These calculated values have been blurred a little, so none is exact

zinc-blende InP (space group F-43m), tin in place of one indium atom next to a vacant phosphorus site / approximate HSE06 / +2/0 charge-state transition energy above the VBM: 0.61 eV
GaP (space group F-43m), Hf migration by the interstitial mechanism, zinc-blende, charge 0, unpaired electrons: 2 / approximate HSE06 / hopping barrier for long-range diffusion (in all three dimensions): 1.4 eV
4H-SiC, first-neighbour pair formed by the P_C substitutional defect and a single Si atom replacing C / approximate HSE06 / complex binding energy with E_F at the valence band's top: -0.47 eV
monoclinic ZrO2 (space group P21/c), nearest-neighbor pair of chlorine in place of one oxygen atom and calcium on the zirconium site / approximate HSE06 (remark: the host may rearrange around Ca_Zr–Cl_O(+3); Ca_Zr–Cl_O(+3) may not be converged; the host may rearrange around Ca_Zr(0); the host may rearrange around Cl_O(+3)) / binding energy evaluated at the host's own trapped hole's level: 1.08 eV
wurtzite GaN, nearest-neighbor pair of a F_N substitution and substitutional Ca on the Ga sublattice / approximate HSE06 / energy gain upon Ca_Ga(-1) + F_N(+2) → Ca_Ga–F_N(+1): 2 eV
silicon, V_Si vacancy beside N in place of one Si atom / approximate HSE06 / (+1/0) level measured from the valence band maximum: 0.13 eV
HfZrO4 (space group Pc), nearest-neighbour configuration of substitutional Si on the Hf site and the La_Hf substitutional defect, an ordered alloy / approximate HSE06 (remark: the host may rearrange around La_Hf–Si_Hf(+1)) / thermodynamic charge transition level (+1/0) from the valence band: 0.65 eV
hexagonal La2O3 (space group P-3m1), 1NN complex of Ge at a site normally held by La with a vacancy on the O sublattice / approximate HSE06 / binding energy (positive if they attract) (Ge_La(-1) + v_O(0) → Ge_La–v_O(-1)): 1.23 eV
α-quartz SiO2, fluorine atom occupying an oxygen site beside a boron atom occupying a silicon site / approximate HSE06 (remark: the host may rearrange around F_O(0)) / binding energy (positive if they attract) (between neutral defects): 6.73 eV
monoclinic HfO2, Ba on Hf's site next to S on O's site / approximate HSE06 / transition level for +2/0 relative to the VBM: 2.64 eV
BN (space group F-43m), nearest-neighbour configuration of the O-on-N substitution and a single O atom replacing N / approximate HSE06 / reaction energy gain for O_N(-1) + O_N(+1) → O_N–O_N(0): 1.92 eV
zinc-blende CdTe (space group F-43m), Ag_Cd-As_Te complex / approximate HSE06 / binding energy of the complex formed via Ag_Cd(-1) + As_Te(-1) → Ag_Cd–As_Te(-2): -0.79 eV
2H-WS2, Re_W-V_W pair / approximate HSE06 (remark: the donor level of Re_W is probably too deep) / binding energy associated with Re_W(0) + v_W(-2) → Re_W–v_W(-2): 1.41 eV
β-Si3N4 (space group P63/m), Ge occupying one Si site paired with a single N vacancy at nearest-neighbour distance / approximate HSE06 / (+1/0) level measured from the valence band maximum: 2.67 eV
wurtzite AlN, nearest-neighbor pair of Mg replacing an Al atom and substitutional Mg on the Al sublattice / approximate HSE06 / transition level above valence band (0/-1): 0.53 eV
α-Al2O3 (space group R-3c), Ge_Al substitutional defect and a single Ti atom replacing Al side by side / approximate HSE06 / ε(+1/-1) − E_V: 5.21 eV
bixbyite In2O3 (space group Ia-3), Si atom occupying an In site next to interstitial O / approximate HSE06 / binding energy with pair and constituents neutral: 0.72 eV
rutile GeO2, Cu_i carrying total charge +2, unpaired electrons: 1 / approximate r2SCAN / hopping barrier for long-range diffusion (along [0 0 1]): 0.88 eV
MgO (space group Fm-3m), B_Mg-B_Mg complex / approximate HSE06 / ε(0/-1) above the valence band maximum: 6.66 eV
tetragonal SrTiO3, Be_i^+2 / approximate r2SCAN / energy barrier for diffusion (excluding formation) (in all three dimensions): 0.92 eV
anatase TiO2, Ca interstitial in the +2 charge state / approximate HSE06 / kinetic barrier to long-range diffusion (in all three dimensions): 1.07 eV